Learned estimates of DFT results for real and hypothetical materials.

Task: estimate the ML-r²SCAN result for Na2Ti4AlN7 (Pmmn).
Answer: formation enthalpy -1.46 eV atom⁻¹

Task: estimate the ML-r2SCAN with HSE06 band edges result for sulfur-site nitrogen (NS) in YCuTeS (P21/c) (under the most favorable growth conditions for the defect) (remark: further charges may be stable).
Answer: defect formation energy with E_F halfway between the VBM and CBM 1.83 eV

Q: What does ML-r2SCAN+rVV10 with HSE06 band edges give for tetragonal GeO2(110) with a Ga2AsP(100) [zincblende (110)] overlayer?
A: The ΔE_v (film relative to the substrate) is 2.82 eV.

Q: What does ML-r²SCAN give for iron in ruthenium at 500 K?
A: The GB segregation free energy is -0.28 eV.

Task: estimate the ML model of the bands' velocities (r2SCAN, with PBEsol's spin-orbit correction) result for CaPt2B2C (I4/mmm).
Answer: Drude plasma frequency calculated with r2SCAN 3.52 eV

Task: estimate the ML-HSE result for Pb6O(BO3)3Br (Pbcm).
Answer: estimated band-gap energy 3.83 eV

Q: What does ML-HSE give for C12H13P3O4S (P-1)?
A: The estimated band-gap energy is 4.37 eV.

Task: estimate the ML-r²SCAN result for the (001) La3BC2N surface (Cmcm).
Answer: specific surface energy 0.95 J/m²

Q: What does ML-r2SCAN+rVV10 give for the (10-11) BaBi2O2Cl surface (P-3m1)?
A: The specific surface energy is 0.36 J/m².

Task: estimate the ML-r2SCAN+rVV10 with HSE06 band edges result for Ru(0001) on MgWO4(−111) (wolframite structure).
Answer: n-type Schottky barrier height 1.04 eV

Task: estimate the ML-r²SCAN result for Mn3FeNi32 (I4/mmm).
Answer: bulk modulus 207 GPa

Q: What does ML-r2SCAN with HSE06 band edges give for As on N's site in Ge3N4 (Pnma) (remark: further charges may be stable)?
A: The (+1/0) level relative to the valence band maximum is 1.09 eV.

Task: estimate the ML-r2SCAN+rVV10 result for amorphous Fe32H33Al35 at 1.384 g/cm³ (remark: a learned potential made the glass).
Answer: formation energy 0.04 eV atom⁻¹

Q: What does ML-HSE06 on a learned potential's paths give for vacancy-mediated magnesium self-diffusion in ordered Mg0.25Cd0.75O (P-43m) (ion charge: 3, path: the easiest)?
A: The migration energy barrier is 2.23 eV.

Task: estimate the ML model of a dielectric-dependent hybrid with spin–orbit coupling result for the β-Al0.25In0.5Ga1.25O3/β-Al0.5In0.5GaO3 heterojunction on a (−201) β-Ga2O3 substrate (remark: this method failed a lab check).
Answer: ΔE_v (first layer relative to the second layer) -0.04 eV

Q: What does ML-r²SCAN give for Eu2Zn2As3 (C2/m)?
A: The shear elastic modulus is 37.1 GPa.